| Crystal | Functional | Remark | Result |
|---|---|---|---|
| β-Al0.75Lu1.25O3/β-Al0.75In0.25GaO3 on β-Al0.25In0.25Ga1.5O3(010) | an ML model of a dielectric-dependent hybrid + SOC | this method failed a lab check | valence-band edge of β-Al0.75Lu1.25O3 above that of β-Al0.75In0.25GaO3 0.4 eV |
| junction between Pb0.5Ca0.5TiO3 and BaGe0.25Ti0.75O3, strained to GdScO3 (001) | an ML model of a dielectric-dependent hybrid + SOC | this method failed a lab check | valence-band edge of Ca0.5Pb0.5TiO3 above that of BaTi0.75Ge0.25O3 1.1 eV |
| junction between SrSnO3 and YIn0.75Al0.25O3, strained to Ba0.5Sr0.5Zr0.25Ge0.75O3 (001) | an ML model of a dielectric-dependent hybrid + SOC | this method failed a lab check | valence-band edge of SrSnO3 above that of YAl0.25In0.75O3 -0.9 eV |
| junction between BiGaO3 and NaSbO3, strained to Y0.5Bi0.5ScO3 (001) | an ML model of a dielectric-dependent hybrid + SOC | this method failed a lab check | valence-band edge of BiGaO3 above that of NaSbO3 1.5 eV |
| β-Al0.5Ga1.5O3/β-Al1.25In0.5Ga0.25O3 on β-Al0.5In0.5GaO3(−201) | an ML model of a dielectric-dependent hybrid + SOC | this method failed a lab check | valence-band edge of β-Al0.5Ga1.5O3 above that of β-Al1.25In0.5Ga0.25O3 0.1 eV |
| junction between Pb0.5Sr0.5TiO3 and PbSnO3, strained to KTa0.75Nb0.25O3 (001) | an ML model of a dielectric-dependent hybrid + SOC | this method failed a lab check | valence-band edge of Sr0.5Pb0.5TiO3 above that of PbSnO3 0.5 eV |
| junction between KSb0.5Ta0.5O3 and AgTaO3, strained to CaTiO3 (001) | an ML model of a dielectric-dependent hybrid + SOC | this method failed a lab check | valence-band edge of KTa0.5Sb0.5O3 above that of AgTaO3 -1.5 eV |
| junction between β-In0.5Al1.5O3 and β-Al0.5In0.25Ga1.25O3, strained to β-Ga2O3 (001) | an ML model of a dielectric-dependent hybrid + SOC | this method failed a lab check | valence-band edge of β-Al1.5In0.5O3 above that of β-Al0.5In0.25Ga1.25O3 -0.3 eV |
| junction between AgTaO3 and KTaO3, strained to NaNbO3 (001) | an ML model of a dielectric-dependent hybrid + SOC | this method failed a lab check | valence-band edge of AgTaO3 above that of KTaO3 0.9 eV |
| junction between SrGeO3 and CaSnO3, strained to La0.5Bi0.5GaO3 (001) | an ML model of a dielectric-dependent hybrid + SOC | this method failed a lab check | valence-band edge of SrGeO3 above that of CaSnO3 0.8 eV |
| junction between β-Ga1.25Al0.75O3 and β-Ga1.75In0.25O3, strained to β-AlGaO3 (−201) | an ML model of a dielectric-dependent hybrid + SOC | this method failed a lab check | valence-band edge of β-Al0.75Ga1.25O3 above that of β-In0.25Ga1.75O3 -0.3 eV |
| junction between BiGaO3 and SrTi0.25Sn0.75O3, strained to SrZr0.25Hf0.75O3 (001) | an ML model of a dielectric-dependent hybrid + SOC | this method failed a lab check | valence-band edge of BiGaO3 above that of SrSn0.75Ti0.25O3 1.1 eV |
| junction between BiSc0.25Al0.75O3 and PbTiO3, strained to SrTiO3 (001) | an ML model of a dielectric-dependent hybrid + SOC | this method failed a lab check | valence-band edge of BiAl0.75Sc0.25O3 above that of PbTiO3 -0.4 eV |
| LaGaO3/Ba0.5Sr0.5ZrO3 on SrZrO3(001) | an ML model of a dielectric-dependent hybrid + SOC | this method failed a lab check | valence-band edge of LaGaO3 above that of Ba0.5Sr0.5ZrO3 0.5 eV |
| junction between SrTiO3 and NaTaO3, strained to KTaO3 (001) | an ML model of a dielectric-dependent hybrid + SOC | this method failed a lab check | valence-band edge of SrTiO3 above that of NaTaO3 0.4 eV |
| junction between β-Ga0.5Al1.5O3 and β-Al0.75In0.5Ga0.75O3, strained to β-Ga2O3 (010) | an ML model of a dielectric-dependent hybrid + SOC | this method failed a lab check | valence-band edge of β-Al1.5Ga0.5O3 above that of β-Al0.75In0.5Ga0.75O3 -0.2 eV |
| junction between Ca0.5Sr0.5TiO3 and NaSbO3, strained to NaNbO3 (001) | an ML model of a dielectric-dependent hybrid + SOC | this method failed a lab check | valence-band edge of Sr0.5Ca0.5TiO3 above that of NaSbO3 1.1 eV |
| SrSn0.75Ti0.25O3/LaScO3 on KNbO3(001) | an ML model of a dielectric-dependent hybrid + SOC | this method failed a lab check | valence-band edge of SrSn0.75Ti0.25O3 above that of LaScO3 -0.5 eV |
| junction between PbTiO3 and PbGe0.75Ti0.25O3, strained to PrScO3 (001) | an ML model of a dielectric-dependent hybrid + SOC | this method failed a lab check | valence-band edge of PbTiO3 above that of PbTi0.25Ge0.75O3 0.2 eV |
| Y0.5Bi0.5ScO3/CaSnO3 on LaAlO3(001) | an ML model of a dielectric-dependent hybrid + SOC | this method failed a lab check | valence-band edge of Y0.5Bi0.5ScO3 above that of CaSnO3 2.0 eV |
| junction between β-Al0.25In0.5Ga1.25O3 and β-In0.5Al1.5O3, strained to β-AlGaO3 (−201) | an ML model of a dielectric-dependent hybrid + SOC | this method failed a lab check | valence-band edge of β-Al0.25In0.5Ga1.25O3 above that of β-Al1.5In0.5O3 0.4 eV |
| junction between PbSn0.5Zr0.5O3 and YInO3, strained to Ba0.5Ca0.5Zr0.75Ti0.25O3 (001) | an ML model of a dielectric-dependent hybrid + SOC | this method failed a lab check | valence-band edge of PbZr0.5Sn0.5O3 above that of YInO3 0.5 eV |
| junction between NaSbO3 and YLu0.25In0.75O3, strained to Ba0.5Pb0.5TiO3 (001) | an ML model of a dielectric-dependent hybrid + SOC | this method failed a lab check | valence-band edge of NaSbO3 above that of YIn0.75Lu0.25O3 -1.0 eV |
| junction between YInO3 and Sr0.5Ba0.5HfO3, strained to PbHfO3 (001) | an ML model of a dielectric-dependent hybrid + SOC | this method failed a lab check | valence-band edge of YInO3 above that of Ba0.5Sr0.5HfO3 0.6 eV |
| junction between β-Al1.5In0.25Ga0.25O3 and β-AlGaO3, strained to β-Al0.75Ga1.25O3 (010) | an ML model of a dielectric-dependent hybrid + SOC | this method failed a lab check | valence-band edge of β-Al1.5In0.25Ga0.25O3 above that of β-AlGaO3 -0.2 eV |
| junction between β-Ga1.25Al0.75O3 and β-Al1.5In0.25Ga0.25O3, strained to β-In2O3 (001) | an ML model of a dielectric-dependent hybrid + SOC | this method failed a lab check | valence-band edge of β-Al0.75Ga1.25O3 above that of β-Al1.5In0.25Ga0.25O3 0.3 eV |
| junction between NaSbO3 and Pb0.5Ba0.5SnO3, strained to LaYO3 (001) | an ML model of a dielectric-dependent hybrid + SOC | this method failed a lab check | valence-band edge of NaSbO3 above that of Ba0.5Pb0.5SnO3 -0.2 eV |
| junction between NaSbO3 and SrSn0.75Hf0.25O3, strained to LaLuO3 (001) | an ML model of a dielectric-dependent hybrid + SOC | this method failed a lab check | valence-band edge of NaSbO3 above that of SrHf0.25Sn0.75O3 0.2 eV |
| La0.5Y0.5Al0.25Sc0.75O3/PbHf0.5Ti0.5O3 on NdScO3(001) | an ML model of a dielectric-dependent hybrid + SOC | this method failed a lab check | valence-band edge of La0.5Y0.5Al0.25Sc0.75O3 above that of PbHf0.5Ti0.5O3 -1.0 eV |
| junction between LaScO3 and Y0.5La0.5ScO3, strained to LaInO3 (001) | an ML model of a dielectric-dependent hybrid + SOC | this method failed a lab check | valence-band edge of LaScO3 above that of La0.5Y0.5ScO3 0.0 eV |
| β-In0.25Ga1.75O3/β-Al1.25In0.5Ga0.25O3 on β-Al0.25In0.25Ga1.5O3(−201) | an ML model of a dielectric-dependent hybrid + SOC | this method failed a lab check | valence-band edge of β-In0.25Ga1.75O3 above that of β-Al1.25In0.5Ga0.25O3 0.1 eV |
| SrHf0.5Sn0.5O3/BaSn0.5Ge0.5O3 on GdScO3(001) | an ML model of a dielectric-dependent hybrid + SOC | this method failed a lab check | valence-band edge of SrHf0.5Sn0.5O3 above that of BaSn0.5Ge0.5O3 -0.4 eV |